# Neural-network predictions for known or invented materials

compound	symmetry	theory	static dielectric constant ε0
Cs₂MgSi₄Te₈	I-42m	ML-r2SCAN	7
Sr₂HgAsP	Cmc2₁	ML-r²SCAN and r²SCAN+rVV10	20
Sn₂(SO₄)₃	R-3	ML-r²SCAN and HSE06	10
KSr₂Hg₂V₃O₁₂	I4₁/acd	ML-r2SCAN	12
GeAsSe	Pnna	ML-r²SCAN+rVV10	11
LaCoGeS6	P312	ML-PBEsol+U	20
Mn3ScO6	C2/c	ML-r2SCAN	17
Ni₂MnS₃	R-3c	ML-r²SCAN and r²SCAN+rVV10	20
Na2NiO2	I4/mmm	ML-r²SCAN+U and HSE06	5.8
BRhO3	R-3	ML-r2SCAN	9
Li₅Cu₃Ti₄O₁₂	C2/m	ML-r²SCAN+U	24
Ba₁₀Ca₆Zn₄Sb₅As₅O₅	P-1	ML-r²SCAN and r²SCAN+rVV10	20
Na₂GdCl₅	Pnma	ML-r2SCAN	8
Nb₂In₆Te₃SeS₄	P1	ML-r2SCAN	31
Na₆Hg₃I₄Cl₈	R3m	ML-r²SCAN and r²SCAN+rVV10	7
Mg₂MoO₅	P2₁2₁2₁	ML-r2SCAN	13